orthorhombic NaCuZrS3 (sodium copper zirconium sulfide) in Cmcm, orthorhombic
functional: ML-DFT (r2SCAN)
conduction-band effective mass: 0.89 mₑ

orthorhombic Na4MgWO6 (sodium magnesium tungsten oxide) in Fdd2, orthorhombic
functional: ML-r2SCAN+rVV10
conduction-band effective mass: 2.9 mₑ

trigonal BaMnPtO6 (barium manganese platinum oxide) in P312, trigonal
functional: ML-DFT (r2SCAN)
conduction-band effective mass: 5.7 mₑ

perovskite CaPbO3
functional: ML-DFT (r2SCAN)
conduction-band effective mass: 0.37 mₑ

monoclinic C3H9InCl3P in P21/m, monoclinic
functional: ML-r2SCAN+rVV10
conduction-band effective mass: 1.05 mₑ

tetragonal Mn6GePo4 in I4/mmm, tetragonal
functional: ML-HSE06 with spin-orbit coupling where it matters, over all directions
conduction-band effective mass: 0.70 mₑ

monoclinic K2HfBr6 (potassium hafnium bromide) in P21/c, monoclinic
functional: ML-r2SCAN+rVV10
conduction-band effective mass: 2.9 mₑ

orthorhombic Cs2TlCl3 (cesium thallium chloride) in Immm, orthorhombic
functional: ML-r2SCAN+rVV10
conduction-band effective mass: 0.71 mₑ